1. (10-14) BTcO2 surface in No. 166: ML-r2SCAN meta-GGA work function Φ 4.71 eV
2. Rb3Ba7Cu2F15 in P-1: ML-r2SCAN meta-GGA E_f -3.33 eV per atom
3. Ca15HgO16 in Im-3m, Hg vacancy: ML-r2SCAN with HSE06 band edges (remark: further charges may be stable) (0/−) CTL above the VBM 0.70 eV
4. Ba5Sb2OSe in P4/mmm: ML-r2SCAN+rVV10 compression modulus 37.4 GPa
5. MnBi2Se4 homobilayer: ML-r2SCAN+rVV10 (remark: this method failed a lab check) reversible work of separation per unit interface area 0.296 J/m2
6. (01-15) PbRe2O6 surface in No. 166: an ML model of the study of adsorption in HSE06+D4 (starting from r2SCAN+rVV10's structures) energy of adsorption of CO from the D4-corrected HSE06 hybrid functional -1.31 eV
7. (100) SrBa2AlN3 surface in No. 14: ML-r2SCAN meta-GGA ionisation energy 1.56 eV
8. Ti2GaO6 in P42/mnm, neutral O vacancy, O-rich: ML-r2SCAN meta-GGA energy of formation -0.26 eV
9. MgRu6Zn6 in P42/m: ML-r2SCAN meta-GGA plasma frequency 2.87 eV
10. Rb2TeSe4 in No. 12: ML-r2SCAN+rVV10 mh* 0.75 m_e
11. amorphous Si0.6Nb0.32Al0.08O0.489N1.088: ML-r2SCAN with HSE06's shift (remark: a learned potential made the glass; this method failed a lab check) estimated Tauc gap 3.21 eV
12. AlAs2 in No. 58, neutral vacancy on the As sublattice, As-rich: ML-r2SCAN meta-GGA energy of formation 1.85 eV
13. (01-12) Ag10Hg3In3 surface in No. 164: ML-DFT (PBEsol) specific surface energy 0.73 J/m2
14. FeRh2Pt8 in C2/m, (10-1) surface: ML-r2SCAN meta-GGA work function Φ 5.16 eV
15. monolayer GaSe on NiAl(110): ML-r2SCAN+rVV10 unrelaxed work of adhesion 0.32 J/m2
16. Ca8RuPd2 in No. 83: ML-r2SCAN meta-GGA estimated energy gap 0.00 eV
17. BaZnO2 in No. 152, Dy-on-Zn substitution: ML-r2SCAN with HSE06 band edges (remark: further charges may be stable; 4f levels left out) (+/0) CTL above the VBM 3.84 eV
18. Ba9Si2Se12S in Pm-3m: ML-r2SCAN+rVV10, averaged at 300 K direction-averaged hole mass 1.38 m_e
19. (01-12) Ti2Cd2B3 surface in No. 164: ML-r2SCAN meta-GGA E_ads(H) from r2SCAN -0.81 eV
20. Cu6MoSe2O9 in P-3m1, O migration by the vacancy mechanism, path: the easiest: ML-r2SCAN on a learned potential's paths migration energy barrier 0.72 eV
21. LaTe3 in No. 63: ML-r2SCAN meta-GGA shear modulus μ 20.1 GPa
22. (100) SrMg14MnO16 surface in No. 47, from the bulk band edges: ML-r2SCAN+U ionisation energy 3.12 eV
23. Sc2NiPdGa4 in No. 38: ML-r2SCAN meta-GGA E_f -0.73 eV per atom
24. amorphous 66.2SiO2·29.9Bi2O3·3.9GeO2: ML-r2SCAN meta-GGA (remark: a learned potential made the glass) static k value 12.5